Estimated by a model fitted to DFT

I41md NbP(001) on Im-3m Mo(100)
functional: ML-estimated r2SCAN+rVV10
interfacial work of separation: 4.4 J/m2

film of Ni(110) [Fm-3m] on ZnGa2O4(110) [Fd-3m]
functional: ML-estimated r2SCAN+rVV10
remark: this method failed a lab check: work of separation
interfacial work of separation: 1.8 J/m2

rock salt-type LiF(001) with an Os(0001) overlayer
functional: ML-estimated r2SCAN+rVV10
remark: this method failed a lab check: a work of adhesion's change between two substrates
interfacial work of separation: 0.5 J/m2

I4/mcm Cr5B3(001) on Pnma Sb2S3(100)
functional: ML-estimated r2SCAN+rVV10
remark: this method failed a lab check: work of separation
interfacial work of separation: 3.5 J/m2

MnP-type NiSi(011) with a La(111) overlayer
functional: ML-estimated r2SCAN+rVV10
remark: this method has passed no lab check, and failed one on pairs that react
interfacial work of separation: 3.1 J/m2

I4/mcm W5Si3(110) on Fd-3m YNi2(100)
functional: ML-estimated r2SCAN+rVV10
interfacial work of separation: 3.7 J/m2

film of CuAl2(101) [I4/mcm] on KLuS2(10-14) [R-3m]
functional: ML-estimated r2SCAN+rVV10
remark: this method failed a lab check: work of separation
interfacial work of separation: 0.7 J/m2

film of YGe3(010) [Cmcm] on Cu2HgSiTe4(001) [I-42m]
functional: ML-estimated r2SCAN+rVV10
remark: this method failed a lab check: work of separation
interfacial work of separation: 1.7 J/m2

film of LuRh2(110) [Fd-3m] on TbTe(100) [Fm-3m]
functional: ML-estimated r2SCAN+rVV10
interfacial work of separation: 2.2 J/m2

P-3m1 Ta2C(0001) on P63/mmc NbSe2(0001)
functional: ML-estimated r2SCAN+rVV10
interfacial work of separation: 2.7 J/m2

P4/nmm CaHCl(001) on Pm-3m KMgF3(110)
functional: ML-estimated r2SCAN+rVV10
interfacial work of separation: 0.6 J/m2

film of Co2MnSi(111) [Fm-3m] on LaH2(111) [Fm-3m]
functional: ML-estimated r2SCAN+rVV10
interfacial work of separation: 3.2 J/m2

film of MnAl(001) [P4/mmm] on HfN(100) [Fm-3m]
functional: ML-estimated r2SCAN+rVV10
interfacial work of separation: 2.7 J/m2

film of InTe(111) [Fm-3m] on BiTi8O7(010) [Cmmm]
functional: ML-estimated r2SCAN+rVV10
interfacial work of separation: 1.1 J/m2

film of Re(0001) [P6_3/mmc] on Pd3Sn(100) [Pm-3m]
functional: ML-estimated r2SCAN+rVV10
interfacial work of separation: 4.3 J/m2

film of Ir(110) [Fm-3m] on Cu3VSe4(100) [P-43m]
functional: ML-estimated r2SCAN+rVV10
remark: this method failed a lab check: work of separation
interfacial work of separation: 2 J/m2

R-3 MgTiO3(10-14) on Immm RbO(001)
functional: ML-estimated r2SCAN+rVV10
interfacial work of separation: 0.4 J/m2

Fm-3m ScS(100) on P63/mmc Ru(10-10)
functional: ML-estimated r2SCAN+rVV10
interfacial work of separation: 2.8 J/m2

film of TaRu(111) [P4/mmm] on InGaP2(100) [P-4m2] [zincblende (110)]
functional: ML-estimated r2SCAN+rVV10
remark: this method failed a lab check: work of separation
interfacial work of separation: 2.9 J/m2

film of TiSi(110) [Pnma] on LaMg3(100) [Fm-3m]
functional: ML-estimated r2SCAN+rVV10
interfacial work of separation: 2.2 J/m2

CuAu(101) on MgB-ended MgB2(10−14) (aluminium diboride structure)
functional: ML-estimated r2SCAN+rVV10
remark: this method has passed no lab check, and failed one on pairs that react
interfacial work of separation: 2.4 J/m2

film of VIr3(110) [Pm-3m] on NbIr(110) [P4/mmm]
functional: ML-estimated r2SCAN+rVV10
interfacial work of separation: 5.7 J/m2

film of Tm(10-11) [P6_3/mmc] on YH2(111) [Fm-3m]
functional: ML-estimated r2SCAN+rVV10
interfacial work of separation: 1.9 J/m2

film of Ni2Si(100) [Pnma] on CaF2(110) [Fm-3m]
functional: ML-estimated r2SCAN+rVV10
remark: this method failed a lab check: work of separation
interfacial work of separation: 0.8 J/m2